Machine-learning estimates, not calculations

compound & theory & remark & work of separation [J/m²] \\
\hline
Rh(110) (Fm3̄m) on top of Ru₇B₃(112̄0) (P6₃mc) & surrogate r2SCAN+rVV10 & - & 5.02 \\
PdTe₂(0001) (P3̄m1) on top of Y₃Ge₄(001) (Cmcm) & surrogate r2SCAN+rVV10 & - & 1.39 \\
BaMg₂Bi₂(0001) (P3̄m1) on top of GaAsO₄(0001) (P3₁21) & surrogate r2SCAN+rVV10 & - & 2.09 \\
Hf₃Ge(110) (P4₂/n) on top of GaN(101̄0) (P6₃mc) & surrogate r2SCAN+rVV10 & this method failed a lab check: work of separation & 3.29 \\
SrNbO₃(010) (Pnma) on top of BaNb₂O₆(021) (C222₁) & surrogate r2SCAN+rVV10 & this method failed a lab check: work of separation & 1.44 \\
Zr₂InN(0001) (P6₃/mmc) on top of NdBO₃(011) (Pnma) & surrogate r2SCAN+rVV10 & this method failed a lab check: work of separation & 1.64 \\
P63/mmc Mg(0001) on Pm-3m VIr3(110) & surrogate r2SCAN+rVV10 & - & 3.69 \\
WC(101̄1) (P6̄m2) on top of YMg(110) (Pm3̄m) & surrogate r2SCAN+rVV10 & - & 3.15 \\
LuS(100) (Fm3̄m) on top of Sc₂Si₂O₇(110) (C2/m) & surrogate r2SCAN+rVV10 & this method failed a lab check: work of separation & 1.19 \\
P-3m1 AgScSe2(10-10) on P63/mmc CuScO2(10-10) & surrogate r2SCAN+rVV10 & - & 0.89 \\
YGa₂(0001) (P6/mmm) on top of Sb₂Te(0001) (P3̄m1) & surrogate r2SCAN+rVV10 & - & 2.12 \\
SrCl₂(110) (Fm3̄m) on top of Ag₂O(100) (Pn3̄m) & surrogate r2SCAN+rVV10 & - & 1 \\
NaTmS₂(101̄4) (R3̄m) on top of PbTiO₃(110) (Pm3̄m) & surrogate r2SCAN+rVV10 & - & 1.02 \\
C2/m TiO(201) on I4/mmm Ba2ZrO4(001) & surrogate r2SCAN+rVV10 & this method failed a lab check: work of separation & 1.74 \\
Imm2 Cu2SnTe3(010) on R-3m RbTmS2(10-14) & surrogate r2SCAN+rVV10 & this method failed a lab check: work of separation & 0.44 \\
NbGa₃(112) (I4/mmm) on top of MoS₂(0001) (R3m) & surrogate r2SCAN+rVV10 & this method failed a lab check: work of separation & 0.6 \\
LuS(100) (Fm3̄m) on top of Cd(101̄1) (P6₃/mmc) & surrogate r2SCAN+rVV10 & - & 1.22 \\
I4/mmm SrGa4(112) on Fm-3m Rh2P(100) & surrogate r2SCAN+rVV10 & - & 3.74 \\
P63mc PbI2(0001) [4H polytype] on R-3m NaErS2(10-14) & surrogate r2SCAN+rVV10 & - & 0.23 \\
NbAs(001) (I4₁md) on top of Nb₄N₅(001) (I4/m) & surrogate r2SCAN+rVV10 & - & 3.53 \\
Cmcm YSi(010) on Pnma YF3(010) & surrogate r2SCAN+rVV10 & this method failed a lab check: work of separation & 0.73 \\
Mo(110) on W-ended W2B(001) (CuAl2 structure) & surrogate r2SCAN+rVV10 & this method has passed no lab check, and failed one on pairs that react & 6.2 \\
MgAg(100) (Pm3̄m) on top of Rb₂CaH₄(001) (I4/mmm) & surrogate r2SCAN+rVV10 & this method failed a lab check: work of separation & 0.5 \\
Tb(0001) (P6₃/mmc) on top of KSmS₂(101̄4) (R3̄m) & surrogate r2SCAN+rVV10 & this method failed a lab check: work of separation & 1.52 \\
LaNi₂(100) (Fd3̄m) on top of WTe₂(001) (Pmn2₁) & surrogate r2SCAN+rVV10 & - & 1.15 \\
K₂Te(110) (Fm3̄m) on top of Nd₂O₂Se(011̄1) (P3̄m1) & surrogate r2SCAN+rVV10 & - & 0.43 \\
Pt₃Sn(111) in contact with Sr-terminated SrVO₃(001) & surrogate r2SCAN+rVV10 & this method has passed no lab check, and failed one on pairs that react & 1.26 \\
BaS(100) (Fm3̄m) on top of CaMnO₃(010) (Pnma) & surrogate r2SCAN+rVV10 & - & 1.27 \\
ZrO₂(111) (Fm3̄m) on top of K₂Se(111) (Fm3̄m) & surrogate r2SCAN+rVV10 & - & 0.31 \\
Sn(100) (I4₁/amd) on top of ErNiSb(110) (F4̄3m) & surrogate r2SCAN+rVV10 & this method failed a lab check: work of separation & 1.56 \\
MoO₂(010) (P2₁/c) on top of ScAl₃(111) (Pm3̄m) & surrogate r2SCAN+rVV10 & - & 2.72 \\
TiAl(110) (P4/mmm) on top of Zr₂InN(0001) (P6₃/mmc) & surrogate r2SCAN+rVV10 & - & 3.77 \\